In place of calculations or measurements, all entries below give a machine-learned model's estimate of what the named method would yield. Some random noise has been added.

Note on tin(100) bonded to Ti-terminated pentatitanium trisilicide (0001) with 0.56 ML of F in between (remark: this method has passed no lab check, and failed one on pairs that react): relaxed adhesion energy (work per area to split the interface, minimized over which surface keeps the impurity) with ML-estimated r2SCAN+rVV10 is 0.9 J/m2.
Within the ML-estimated HSE06 hybrid DFT approximation, the sequential binding energy (energy with which the preformed neutral cluster holds one further neutral interstitial) for diamond cubic Si (Fd3̄m, cubic) containing one F atom in an interstitial position attached to a vacant site bordered by two Sb in substitutional positions takes the value 2.48 eV.
For a F_i-P_O pair in beta-gallia, the binding energy (positive if they attract) (between neutral defects) expected from ML-estimated HSE06 hybrid DFT is about 1.7 eV.
The ML-estimated r2SCAN meta-GGA segregation energy (minimum dopant energy over interface sites minus its energy within the semiconductor) for a substitutional Bi atom in the interfacial region of Er5Si3/silicon(001) (remark: an idealized interface) is -1.2 eV.
In the ML-estimated r2SCAN+rVV10 description of ruthenium(0001) on Zr-terminated calcium zirconate (010) with C impurities at 1.0e15 cm⁻² trapped beneath the film (remark: this method failed a lab check: a work of adhesion's change between two substrates), the interfacial work of separation is 1.6 J/m2.
Going by ML-estimated HSE06 hybrid DFT, the complex binding energy (neutral pair from neutral constituents, energy released on pairing) for H on Si's site next to interstitial W in zinc-blende SiGe (F-43m, an ordered alloy) should be 1.8 eV.
For a single S atom replacing Si at the interface of Ag3Sn on silicon(001) (remark: an idealized interface), the ML-estimated r2SCAN meta-GGA interface segregation energy is -2.4 eV.
The value we adopt for the ML-estimated r2SCAN+rVV10 interfacial work of separation of a layer of magnesium(0001) on a substrate of B-terminated scandium diboride (11-21) with 3.2 atoms of Zr per square nanometre sandwiched between them (remark: this method has passed no lab check, and failed one on pairs that react) is 1.83 J/m2.
The ML-estimated r2SCAN meta-GGA solute segregation energy (energy with the dopant at its preferred interface site less that with it in the semiconductor) for Si at a site normally held by Ge at the boundary between germanium(001) and a film of a-La2O3 (remark: an idealized interface; a learned potential made the glass) is -2.4 eV.
The short answer is that the ML-estimated r2SCAN meta-GGA minimum segregation energy (interface minus semiconductor interior, at the most favourable site) for one Hf atom in an interstitial position at the germanium(001) face beneath a layer of pentavanadium trisilicide (remark: an idealized interface) is -2.7 eV.
The ML-estimated r2SCAN meta-GGA result for the dopant segregation energy (best interface site relative to the semiconductor interior, negative if the interface is preferred) of the Au interstitial at the junction of cadmium (hcp) and germanium(001) (remark: an idealized interface) is about -2.68 eV.
The entry for a vacancy of Ge next to interstitial Mn in zinc-blende SiGe (F-43m, an ordered alloy) records the ML-estimated HSE06 hybrid DFT binding energy (positive if they attract) (between neutral defects) as about 3.2 eV.
What does ML-estimated HSE06 hybrid DFT give for the stepwise interstitial binding energy of the W_i defect attached to the dopant-decorated vacancy CV in diamond-cubic germanium (remark: all defects neutral)? 4.5 eV.
The ML-estimated HSE06 hybrid DFT value of the E_bind for neutral pair from neutral constituents (positive means attraction) for a vacancy of W next to Al on W's site in 2H-WS2 (P63/mmc) is -0.1 eV.
The predicted binding energy (positive if they attract) (between neutral defects) for the Mo–Pt complex (Mo_i–Pt_i) in baddeleyite (ZrO2), using ML-estimated HSE06 hybrid DFT, is 0.4 eV.
Our ML-estimated r2SCAN+rVV10 estimate of the work of separation after relaxation for vanadium(110) in contact with lanthanum indate (100) across an interface containing N impurities at 7.4e14 cm⁻² (remark: this method failed a lab check: a work of adhesion's change between two substrates) is 1.9 J/m2.
